Estimates for ideal, clean interfaces

Im-3m Li(100) on P42/mnm TaO2(100)
functional: ML-predicted r2SCAN+rVV10
W_sep: 1.33 J m⁻²

hexagonal GaN (0001)B on rhombohedral ScCl3 (0001)
functional: ML-predicted r2SCAN+rVV10
W_sep: 0.33 J m⁻²

hexagonal ZnO (11-20) on defect chalcopyrite ZnAl2Se4 (100)
functional: ML-predicted r2SCAN+rVV10
W_sep: 0.45 J m⁻²

tetragonal Fe2B (211) on cubic ErAuSn (110)
functional: ML-predicted r2SCAN+rVV10
remark: this method failed a lab check: work of separation
W_sep: 2.74 J m⁻²